P63/mmc Zn(0001) on Im-3m W(100), fit 4 was studied in ML-r²SCAN+rVV10 (remark: this method failed a lab check), where its work of separation equals 3.70 J/m².
BiIrS₄ in C2/c, monoclinic was studied in ML-HSE06, where its electronic permittivity equals 12.7.
Within ML-RPBE, the (310) face of LiTiO₂ in I4₁/amd, tetragonal is found to have an adsorption energy of CO by RPBE of -0.54 eV.
Al₂Cu₇P₂Pd₃ in P6̄2m, hexagonal was studied in ML-r2SCAN, where its formation energy equals -0.29 eV/atom.
Within ML-r²SCAN+D4, the (010) face of O₃As₂ in C2/m, monoclinic is found to have a surface energy of 0.14 J/m2.
P63/mmc Ti2AlC(0001) on R-3m CuGaO2(01-12) was studied in ML-r²SCAN+rVV10 (remark: this method failed a lab check), where its work of separation equals 3.62 J/m².
The neutral oxygen vacancy in C₅H₈N₁₂O₅ in P1̄, triclinic (under oxygen-rich conditions) was studied in ML-r2SCAN, where its formation energy equals 1.06 eV.
Within ML-r2SCAN, Mg₂GeO₄ in P4₁22, tetragonal (remark: without LO-TO splitting) is found to have a highest zone-center phonon frequency of 738 cm-1.